Estimates for ideal, clean interfaces

According to ML-estimated r²SCAN+rVV10, GaN(10-10) (P6₃mc) on a Cu₃PSe₄(110) (Pmn2₁) substrate has a work of interfacial separation of 0.9 J/m^2.

According to ML-estimated r²SCAN+rVV10, Cu(111) (Fm-3m) on a ZrS(001) (P4/nmm) substrate has a work of interfacial separation of 1.3 J/m^2.

According to ML-estimated r²SCAN+rVV10, PdTe₂(0001) (P-3m1) on a NbSi₂(10-11) (P6₂22) substrate has a work of interfacial separation of 1.8 J/m^2.

At the ML-estimated r²SCAN+rVV10 level, CaZnF₄(001) (I4₁/a) on a BN(100) (F-43m) substrate shows a work of interfacial separation of 2.7 J/m^2.

According to ML-estimated r²SCAN+rVV10, NiO(100) (Fm-3m) on a Mg₂Sn(110) (Fm-3m) substrate has a work of interfacial separation of 0.7 J/m^2.

At the ML-estimated r²SCAN+rVV10 level, AgInTe₂(110) (I-42d) on a BP(110) (F-43m) substrate shows a work of interfacial separation of 0.8 J/m^2.

At the ML-estimated r²SCAN+rVV10 level, DyH₂(110) (Fm-3m) on an InTaO₄(110) (P2/c) substrate (remark: this method failed a lab check: work of separation) shows a work of interfacial separation of 2.7 J/m^2.

According to ML-estimated r²SCAN+rVV10, YbPd(111) (Pm-3m) on an Ag(100) (Fm-3m) substrate has a work of interfacial separation of 2.4 J/m^2.

According to ML-estimated r²SCAN+rVV10, Rh(111) (Fm-3m) on a Cr₃C₂(100) (Pnma) substrate has a work of interfacial separation of 5.3 J/m^2.

According to ML-estimated r²SCAN+rVV10, W₅Si₃(100) (I4/mcm) on a HfO₂(100) (Pca2₁) substrate (remark: this method failed a lab check: work of separation) has a work of interfacial separation of 1.9 J/m^2.

At the ML-estimated r²SCAN+rVV10 level, Cu₃Al(021) (Pmmn) on a BN(0001) (P6₃/mmc) substrate (remark: this method failed a lab check: work of separation) shows a work of interfacial separation of 0.5 J/m^2.

According to ML-estimated r²SCAN+rVV10, W₅Si₃(100) (I4/mcm) on a SrCaSn(100) (Pnma) substrate (remark: this method failed a lab check: work of separation) has a work of interfacial separation of 2 J/m^2.